Surrogate-model predictions

a SmSI (0001)/GaP (110) junction was studied in ML-estimated r2SCAN+rVV10, where its work of separation (WoS) equals 0.19 J m⁻².
Within ML-estimated r2SCAN+rVV10, a CaAg (001)/ThNi2 (0001) junction is found to have a work of separation (WoS) of 2.5 J m⁻².
a CuAl (001)/SnSe (100) [Pnma] junction was studied in ML-estimated r2SCAN+rVV10 (remark: this method failed a lab check: work of separation), where its work of separation (WoS) equals 1.13 J m⁻².
a LaB6 (111)/Be (0001) junction was studied in ML-estimated r2SCAN+rVV10, where its work of separation (WoS) equals 2.25 J m⁻².
Within ML-estimated r2SCAN+rVV10, a Mo5Si3 (110)/NbC (100) junction is found to have a work of separation (WoS) of 2.75 J m⁻².
a Ni3N (11-21)/NaCl (100) junction was studied in ML-estimated r2SCAN+rVV10 (remark: this method failed a lab check: work of separation), where its work of separation (WoS) equals 0.51 J m⁻².
Within ML-estimated r2SCAN+rVV10, F-43m AlP(100) on F-43m BP(110) is found to have a work of separation (WoS) of 1.98 J m⁻².
an YZn (110)/CoGe (001) junction was studied in ML-estimated r2SCAN+rVV10, where its work of separation (WoS) equals 3.47 J m⁻².
Within ML-estimated r2SCAN+rVV10, Pbcn Rh2S3(100) on I-42d CdSnAs2(100) is found to have a work of separation (WoS) of 0.89 J m⁻².
P63/mmc WB2(0001) on P6/mmm YSi2(11-20) was studied in ML-estimated r2SCAN+rVV10, where its work of separation (WoS) equals 3.59 J m⁻².
Within ML-estimated r2SCAN+rVV10, Pb (111) on top of corundum-type In2O3 (11−20) (remark: this method failed a lab check: a work of adhesion's change between two substrates) is found to have an interfacial cleavage energy of 0.78 J m⁻².
Within ML-estimated r2SCAN+rVV10, a LaBi (100)/RbSmO2 (10-14) junction (remark: this method failed a lab check: work of separation) is found to have a work of separation (WoS) of 0.62 J m⁻².
Within ML-estimated r2SCAN+rVV10, a TiSb2 (112)/NbPd3 (101) junction is found to have a work of separation (WoS) of 3.31 J m⁻².
P-6m2 WC(10-11) on P6/mmm AlB2(10-12) was studied in ML-estimated r2SCAN+rVV10, where its work of separation (WoS) equals 3.87 J m⁻².
Within ML-estimated r2SCAN+rVV10, a Gd2BiO2 (101)/Rb2PtS2 (001) junction (remark: this method failed a lab check: work of separation) is found to have a work of separation (WoS) of 0.54 J m⁻².
a Hf3AlN (001)/HfRu (100) junction was studied in ML-estimated r2SCAN+rVV10, where its work of separation (WoS) equals 4.9 J m⁻².
a CuAl2 (110)/FePt (001) junction was studied in ML-estimated r2SCAN+rVV10, where its work of separation (WoS) equals 4.72 J m⁻².
Within ML-estimated r2SCAN+rVV10, a KAgO (101)/SnWO4 (010) junction is found to have a work of separation (WoS) of 0.84 J m⁻².
Within ML-estimated r2SCAN+rVV10, a Pt2Si (100)/MoB2 (10-14) junction is found to have a work of separation (WoS) of 3.34 J m⁻².
a NaLuS2 (0001)/BeTe (110) junction was studied in ML-estimated r2SCAN+rVV10, where its work of separation (WoS) equals 0.22 J m⁻².
a LaMg (110)/MgO2H2 (0001) junction was studied in ML-estimated r2SCAN+rVV10 (remark: this method failed a lab check: work of separation), where its work of separation (WoS) equals 0.69 J m⁻².
a Pt (111)/Nb3Te (111) junction was studied in ML-estimated r2SCAN+rVV10, where its work of separation (WoS) equals 4.98 J m⁻².
Within ML-estimated r2SCAN+rVV10, a PdCoO2 (01-15)/Rb2TeCl6 (100) junction (remark: this method failed a lab check: work of separation) is found to have a work of separation (WoS) of 0.59 J m⁻².
Fm-3m YB12(110) on Fm-3m NdSb(100) was studied in ML-estimated r2SCAN+rVV10, where its work of separation (WoS) equals 1.91 J m⁻².